Estimates, from a fitted model

For each compound: ML-estimated fundamental band gap [eV]; ML-estimated shear modulus [GPa]; ML-estimated formation enthalpy [eV/atom]; ML-estimated bulk modulus [GPa]
Ru2TiBa3S9 is 0.28 24.4 -1.5 63
Fe3TeO6 (R-3, rhombohedral) is 2.23 47.8 -1.5 116
SmYbLaKS5 is 2.14 27.1 -2.2 53
CaBa2SeO6 is 3.79 71 -2.5 124
KLa0.7Sm0.3SiS4 is 3.56 15.8 -1.7 29.8
ErAlS3 is 3.21 33.2 -1.8 69
CuOPrTe is 2.30 30.7 -2.0 75
samarium orthoantimonate (SmSbO4) is 4.13 66 -2.7 157
ScSrSi4As7 is 1.10 35.4 -0.51 59
rubidium calcium trichloride (RbCaCl3) is 7.86 12.5 -2.6 23.7
Gd1.32Sc0.68Se3 is 1.10 33.3 -2.0 71
Fe2O12W3 is 2.43 32.1 -2.0 63
CdPSe2.7S0.3 is 2.35 15.0 -0.42 33.7
Mn0.4Zn0.6SiN2 is 3.88 99 -1.0 194
trititanium tetranitride (Ti3N4) is 0.89 153 -1.6 252
CeCs2As2Se7 is 1.38 8.4 -1.0 16.9
CsSnBr0.4Cl2.6 is 2.57 9.8 -1.6 19.8
Ca0.2Sr0.8O is 5.56 61 -3.1 96
Br4Ca2H3La is 4.59 17.4 -1.7 27.6
Bi0.92Sb0.08F3 is 4.22 26.3 -2.4 44.5
ZnPO3 is 5.87 39.5 -2.2 90
BP0.25Sb0.75 is 1.59 101 0.01 126
CsEr2AsS7 is 2.45 16.9 -1.4 30.7
SnSrAs2 is 0.72 21.3 -0.68 46.0
Sr0.95Ba0.08Te is 3.51 22.0 -2.0 36.5
Tl0.25Li0.75Sb3PbS6 is 1.49 15.2 -0.45 29.4
KHg4In5Te12 is 1.01 11.9 -0.38 23.6
I41/amd Lu0.33La0.67VO4 is 3.50 42.7 -3.2 115
BaBi2O4 is 3.00 18.3 -1.8 26.2
CsPbI2.6Br0.4 is 1.90 6.9 -1.1 12.8
Li0.1Zn0.9Ge1.4Ga0.6N3 is 3.19 101 -0.47 175
MnRb2Cl4I2 is 2.15 7.0 -1.5 14.6